Estimates, from a fitted model

OK so Li2ZnS2 has an ML-estimated shear modulus μ of 30 GPa.
Product: Sr5(In2Se5)2
ML-estimated bandgap: 1.97 electron volts
Similarly, the ML-estimated lattice constant c of Pr2Se2Cu [P4/mbm] is 5.66 Å.
What's the ML-estimated mean atomic volume of RbY2I7? It's 36.4 Å³/atom.